All results below come from a machine-learned surrogate that estimates what the named method would give; none is a calculation or measurement. Some random noise has been added.

With ML-predicted r2SCAN+rVV10, the relaxed adhesion energy (work per area to split the interface, minimized over which surface keeps the impurity) for a layer of Au(001) on a substrate of Si-terminated CoSi(111) with Cl at a coverage of 0.62 ML sandwiched between them (remark: this method has passed no lab check, and failed one on pairs that react) is 0.4 J m⁻².
Next is Nb at an interstitial site bound to the Zn3V complex in Si (remark: all defects neutral), where ML-predicted HSE puts the stepwise interstitial binding energy at 2.0 eV.
The ML-predicted HSE result for the E_b (isolated defects minus complex) for neutral pair from neutral constituents of Se on N's site next to interstitial W in h-BN (P63/mmc) is 0.75 eV.
The ML-predicted HSE result for the overall binding energy of a single PS2V defect in diamond-cubic Ge (Fd-3m) (remark: all defects neutral) is 5.85 eV.
As for S at an interstitial site complexed with a substitutional Ag impurity at the Ga site (Sᵢ–Ag(Ga)) in InGaZnO₄ (P2/m, long-range-ordered alloy), the E_b (positive means attraction) for neutral pair from neutral constituents with ML-predicted HSE comes out at about 2.49 eV.
